# Values estimated by a neural network for possibly hypothetical materials

orthorhombic Nb$_6$MoRh (#65) by ML-r²SCAN => plasma frequency 5.4 eV
CuAl(001) (C2/m)/Cu$_2$MgSiSe$_4$(110) (Pmn2$_1$) Schottky contact by ML-r²SCAN+rVV10 with HSE06 band edges (remark: this method failed a lab check) => electron barrier 1.0 eV
cubic Mo$_6$WRh (#200) by ML-r²SCAN => plasma frequency 4.5 eV
La2ScPd9 (P4/mmm) by ML-r²SCAN => estimated band gap 0.0 eV